Surrogate-model predictions

Within surrogate r2SCAN+rVV10, a trigonal Ag2F(01-11)/cubic Ir3Ge7(110) junction is found to have an ideal work of separation of 1.79 J/m². Within surrogate r2SCAN+rVV10, a hexagonal Pm(0001)/rhombohedral Bi3Se4(0001) junction is found to have an ideal work of separation of 2.53 J/m². a cubic V(100)/monoclinic TiO(201) junction was studied in surrogate r2SCAN+rVV10, where its ideal work of separation equals 3.58 J/m². Within surrogate r2SCAN+rVV10, F-43m GaAs(110) on Pnnm OsSb2(110) is found to have an ideal work of separation of 0.68 J/m². a cubic FeNi3(111)/trigonal Ge2Sb2Te5(0001) junction was studied in surrogate r2SCAN+rVV10 (remark: this method failed a lab check: work of separation), where its ideal work of separation equals 1.53 J/m². P42/nmc HfO2(100) on Cmce P(010) was studied in surrogate r2SCAN+rVV10, where its ideal work of separation equals 0.41 J/m². an orthorhombic PdSe2(001)/cubic GaSb(110) junction was studied in surrogate r2SCAN+rVV10, where its ideal work of separation equals 0.32 J/m². Within surrogate r2SCAN+rVV10, a cubic YNi2(111)/rhombohedral Bi2Te3(0001) junction (remark: this method failed a lab check: work of separation) is found to have an ideal work of separation of 1.86 J/m². a cubic V3Sn(110)/rhombohedral PdCoO2(0001) junction was studied in surrogate r2SCAN+rVV10, where its ideal work of separation equals 5.67 J/m². Within surrogate r2SCAN+rVV10, a cubic Yb(100)/cubic Ag(111) junction is found to have an ideal work of separation of 2.02 J/m². Within surrogate r2SCAN+rVV10, a tetragonal ZrH2(101)/cubic NdCd(110) junction is found to have an ideal work of separation of 1.85 J/m². Within surrogate r2SCAN+rVV10, an orthorhombic BaAg2(011)/hexagonal Tm(0001) junction is found to have an ideal work of separation of 1.65 J/m². Within surrogate r2SCAN+rVV10, a rhombohedral RbErS2(0001)/hexagonal InN(0001)A junction is found to have an ideal work of separation of 0.5 J/m². Within surrogate r2SCAN+rVV10, a cubic RhSi(100)/cubic Ir(111) junction is found to have an ideal work of separation of 4.02 J/m². a tetragonal TiGa3(001)/rhombohedral RbLaO2(10-14) junction was studied in surrogate r2SCAN+rVV10 (remark: this method failed a lab check: work of separation), where its ideal work of separation equals 1.26 J/m². Hf(0001)/ZrO2(111) (baddeleyite structure) was studied in surrogate r2SCAN+rVV10 (remark: this method failed a lab check: a work of adhesion's change between two substrates), where its ideal work of separation equals 2.37 J/m². Within surrogate r2SCAN+rVV10, a cubic TbHg(100)/cubic ThTe(110) junction is found to have an ideal work of separation of 2.03 J/m². Within surrogate r2SCAN+rVV10, a cubic HoMg(100)/tetragonal Ca4Bi2O(001) junction (remark: this method failed a lab check: work of separation) is found to have an ideal work of separation of 1 J/m². Within surrogate r2SCAN+rVV10, a tetragonal Sr2Nb5O9(001)/cubic SrF2(110) junction (remark: this method failed a lab check: work of separation) is found to have an ideal work of separation of 0.93 J/m². a hexagonal Nb2AlC(10-10)/rhombohedral Ni3C(10-14) junction was studied in surrogate r2SCAN+rVV10, where its ideal work of separation equals 2.9 J/m². Within surrogate r2SCAN+rVV10, Pm-3m TmAu(110) on I-42d CuGaSe2(101) (remark: this method failed a lab check: work of separation) is found to have an ideal work of separation of 1.76 J/m². a cubic LaNi2(111)/tetragonal GeO2(101) junction was studied in surrogate r2SCAN+rVV10 (remark: this method failed a lab check: work of separation), where its ideal work of separation equals 2.74 J/m². an orthorhombic CaB2O4(001)/rhombohedral RbErS2(10-14) junction was studied in surrogate r2SCAN+rVV10, where its ideal work of separation equals 0.51 J/m². Within surrogate r2SCAN+rVV10, Pt(111)/HfC(110) (rock salt structure) (remark: this method has passed no lab check, and failed one on pairs that react) is found to have an ideal work of separation of 5.06 J/m².